Estimates, from a fitted model

For each compound: ML-estimated fundamental gap [eV]; ML-estimated atomic volume Ω [Å³]
Cs₆K₆Ag₂Sn₈Se₂₃ 1.92 34.1
monoclinic Na₂S₁₂Se₄Zn₃ (C2/c) 2.22 23.6
Ag₂HgGeSSe₃ 1.36 24.8
Rb6V3Ag4PS15 1.51 26.3
Cd₀.₀₉Ga₂Hg₀.₉₁Se₄ 1.94 25.3
Te₂As₂O₉ 3.93 13.94
Li₂PdO₃ 1.84 9.02
Ge0.12Mn0.88Se 2.22 22.4
Sr₈Bi₆P₄O₂₇ 3.33 15.43
Cs2Co0.5Pd2.5S4 1.25 26.2
CsEuAsS₄ 1.62 28.4
BaErAgSe₃ 2.12 26.4
Tl₀.₀₁K₀.₉₉HS 3.83 22.9
Zn₂P₀.₇₉Ta₀.₂₁N₃ 3.42 11.12
MgAs₂ 1.58 23.9
Li₃VTe₄ 1.13 31.2
Fe0.98Cu2.02SnSe4 1.12 23.1
K₂EuVWS₈ 1.13 25.2
Tb₂Ge₅O₁₃ 4.80 11.93
Tl₀.₈Na₁.₂InGaTe₄ 1.16 30.8
Cs₃Rb₂CuTe₁₂ 0.84 40.4
CuTm5Te8 0.84 30.7
Cs0.5K1.5PtI6 1.32 39.1
N₂OTi₂ 1.50 11.14